Estimates for ideal, clean interfaces

Fm-3m CoSi2(111) on Pnma SrIn2O4(101) was studied in ML-predicted r2SCAN+rVV10 (remark: this method failed a lab check: work of separation), where its work of separation equals 1.6 J/m². Within ML-predicted r2SCAN+rVV10, a Pd20Te7(01-12) [R-3]/V3B2(110) [P4/mbm] junction is found to have a work of separation of 4.3 J/m². Within ML-predicted r2SCAN+rVV10, a ThSe(100) [Fm-3m]/HoMg(100) [Pm-3m] junction is found to have a work of separation of 1.4 J/m². Within ML-predicted r2SCAN+rVV10, a Ba2OTe(001) [P4/nmm]/Cs2ZrCl6(100) [Fm-3m] junction is found to have a work of separation of 0.2 J/m². Ni(001) on ZrSi2(001) (C49 structure) was studied in ML-predicted r2SCAN+rVV10 (remark: this method has passed no lab check, and failed one on pairs that react), where its work of separation equals 4.4 J/m². Within ML-predicted r2SCAN+rVV10, F-43m SiC(100) on Pca21 PtGeSe(010) is found to have a work of separation of 2.8 J/m². Within ML-predicted r2SCAN+rVV10, an YGe(010) [Cmcm]/BaBiO3(10-1) [C2/m] junction (remark: this method failed a lab check: work of separation) is found to have a work of separation of 3.3 J/m². P63/mmc AuSn(0001) on I41/amd Sn(100) was studied in ML-predicted r2SCAN+rVV10, where its work of separation equals 1.7 J/m².